| Formula | Symmetry | Case | Theory | Remark | Result |
|---|---|---|---|---|---|
| SrLa₃Y₂ScHfO₁₂ | P1̄, triclinic | (21̄0) face | ML-DFT-r2SCAN | - | surface energy per unit area 1.19 J m⁻² |
| TaCo₃ | Pm3̄m, cubic | (111) face | ML-DFT-r2SCAN | - | E_vac − EF 4.95 eV |
| Ag2Ga2Po3Se | C2 | Ga on Ag's site | ML-r2SCAN+rVV10 with HSE06 band edges | further charges may be stable | (+/0) donor level above the valence band 0.41 eV |
| Ti2Pd3 on ZnO(0001) | - | - | ML-DFT-r2SCAN | - | interfacial energy σ -1.76 J m⁻² |
| Zr3Au on β-Ga2O3(-201) | - | - | ML-r2SCAN with HSE06 band edges | this method failed a lab check | n-type Schottky barrier height -0.29 eV |
| Ag₂MgTiS₄ | I4̄, tetragonal | - | ML-DFT-r2SCAN | - | r2SCAN-calculated ε_inf 6.61 |
| MgS₁₋ₓSeₓ (x = 0.4375)/InₓGa₁₋ₓAs (x = 0.625) interface (substrate: Zn₀.₂₅Cd₀.₇₅Se(001)) | - | - | ML-HSE06+SOC | this method failed a lab check | valence band discontinuity ΔEv (positive if higher in MgS₀.₅₆₂₅Se₀.₄₃₇₅) -1.86 eV |
| Ni(111) on HfC(001) (rock salt structure) | - | - | ML-r2SCAN+rVV10 | this method failed a lab check | work of separation 3.23 J m⁻² |
| amorphous Hf75Y16Ta9 oxide | - | - | ML-DFT-r2SCAN | a learned potential made the glass | εs 19.5 |
| non-crystalline Fe₇₄Mo₉B₁₇ | - | - | ML-DFT-r2SCAN | a learned potential made the glass; the modulus is about 15% above a fully relaxed glass's | Young's modulus 168 GPa |
| Pd | Fm-3m | dilute Ge solute | ML-DFT-r2SCAN | - | heat of solution with respect to the pure elemental solute -1.45 eV |
| Al | Pmmm, orthorhombic | (100) face | ML-DFT-r2SCAN | - | surface energy per unit area 1.01 J m⁻² |
| BeO | P6₃mc, hexagonal | N-on-O substitution | ML-r2SCAN with HSE06 band edges | further charges may be stable | (0/−) acceptor level above the valence band 2.86 eV |
| W(110) on Sc2O3(110) (bixbyite structure) | - | - | ML-r2SCAN+rVV10 | this method failed a lab check | work of separation 1.68 J m⁻² |
| F-43m GaP(111)B on Cm B4Ce(010) | - | - | ML-r2SCAN+rVV10 with HSE06 band edges | - | valence band discontinuity ΔEv (positive if higher in GaP) 0.15 eV |
| Al₁₈N₁₅Te₃₃H₃₄ glass (2.413 g/cm3) | - | - | ML-r2SCAN+rVV10 | a learned potential made the glass | Young's modulus 63 GPa |
| InTiN₂ | Pna2₁, orthorhombic | - | ML-r2SCAN, quasi-harmonic to first order | - | direction-averaged linear expansion coefficient αL(300 K) computed with the r2SCAN functional 4.2 ppm/°C |
| TiAl2 on 4H-SiC(0001) | - | - | ML-r2SCAN with HSE06 band edges | this method failed a lab check | n-type Schottky barrier height 1.01 eV |
| magnesium aluminate (100)/tetragonal Ba₂ZnSb₂(001) heterojunction | - | - | ML-r2SCAN+rVV10 with HSE06 band edges | - | valence band discontinuity ΔEv (positive if higher in MgAl₂O₄) -4.93 eV |
| Sc3Ru2Ga4 | C2/m | - | ML-DFT-r2SCAN | - | estimated band gap Eg 0.00 eV |
| phosphorene monolayer in contact with iridium(111) | - | - | ML-r2SCAN+rVV10 with HSE06 band edges | this method failed a lab check | n-type Schottky barrier height 0.39 eV |
| NbSe₂Cl₂ | P1̄, triclinic | for T = 300 K | ML-r2SCAN+rVV10 | - | monoisotopic lattice thermal conductivity 5.1 W/m-K |
| sodium fluoride (001)–iron(110) interface | - | - | ML-r2SCAN+rVV10 with HSE06 band edges | - | n-type Schottky barrier height 3.39 eV |
| Ti₄Co₅Ga | P4/mmm, tetragonal | (100) face | ML-DFT-r2SCAN | - | E_vac − EF 4.08 eV |